Within ML-HSE, MnTeO (space group P2/m) is found to have a predicted band-gap energy of 0.00 eV.
monoclinic Al16InBi3Sb12 (space group Cm) was studied in ML-evGW0, where its predicted band-gap energy equals 1.38 eV.
orthorhombic Rb2ZnNi2S4 (space group Fmmm) was studied in ML-HSE, where its predicted band-gap energy equals 2.49 eV.
Within ML-HSE, monoclinic Y5SnBi2Se3 (space group P2/m) is found to have a predicted band-gap energy of 0.00 eV.